Estimated by a model fitted to DFT

## germanium, empty Ge lattice site with substitutional Zn on the Ge site as its nearest neighbour
surrogate HSE06 results
binding energy (positive if they attract) (Zn_Ge(-2) + v_Ge(0) → Zn_Ge–v_Ge(-2)): 0.99 eV

## HfZrO4 in Pc, Ga_Hf substitutional defect and a single Sc atom replacing Zr on neighbouring sites, an ordered alloy
estimated HSE06 results
reaction energy gain for Ga_Hf(+1) + Sc_Zr(0) → Ga_Hf–Sc_Zr(+1): 0.84 eV

## wurtzite AlN in P63mc, barium atom occupying an aluminum site next to a vacancy on the nitrogen site
ML-predicted HSE06 results
reaction energy gain for Ba_Al(-1) + v_N(-1) → Ba_Al–v_N(-2): 1.71 eV

## InGaZnO4 in P2/m, substitutional Ag on the In site paired with an extra Co atom between lattice sites at nearest-neighbour distance, an ordered alloy
estimated HSE06 results
remark: shallow levels aren't counted
+2/+1 thermodynamic level (from VBM): 0.16 eV

## wurtzite GaN, Sb on Ga's site next to Si on Ga's site
estimated HSE06 results
remark: shallow levels aren't counted
+2/+1 transition level relative to the CBM (downward): 0.22 eV

## SiC in F-43m, O_i, q = +2, 3C
surrogate r2SCAN results
migration barrier: 3.5 eV

## litharge-type SnO, cadmium at a tin site next to fluorine replacing an oxygen atom
estimated HSE06 results
E_B (neutral): 0.43 eV

## β-Ga2O3, Hf on Ga's site next to La on Ga's site
surrogate HSE06 results
binding energy (positive if they attract) (Hf_Ga(+1) + La_Ga(+1) → Hf_Ga–La_Ga(+2)): -0.13 eV

## monoclinic HfO2, C_i defect as a nearest neighbour of an extra H atom between lattice sites
surrogate HSE06 results
remark: shallow levels aren't counted
+3/+1 level relative to the VBM: 2.67 eV

## β-Si3N4, Mn_Si-Sr_Si complex
surrogate HSE06 results
remark: shallow levels aren't counted
-3/-4 ionization level above the VBM: 4.29 eV

## cubic BN, Br interstitial in the +3 charge state
ML-predicted HSE06 results
energy barrier for diffusion (excluding formation): 2.91 eV

## hexagonal La2O3, Cu_La-V_La pair, q = -5
ML-predicted r2SCAN results
hopping barrier for long-range diffusion: 1.36 eV

## bulk 2H-WS2, nearest-neighbour configuration of N on the S sublattice and Al at a site normally held by W
surrogate HSE06 results
binding energy at E_F = the valence band's top: 0.2 eV

## bixbyite In2O3 in Ia-3, As on the O site paired with Be replacing an In atom
ML-predicted HSE06 results
binding energy of the +4 complex: 3.93 eV

## low quartz (SiO2), first-neighbour pair formed by a single N atom replacing O and an interstitial N atom
ML-estimated HSE06 results
remark: shallow levels aren't counted
+2/+1 thermodynamic level below the CBM: 7.08 eV

## HfSiO4 in I41/amd, one Ga atom in place of a host Si atom next to Ga at a site normally held by Si
ML-predicted HSE06 results
remark: shallow levels aren't counted
ε(0/-1) above the valence band maximum: 1.04 eV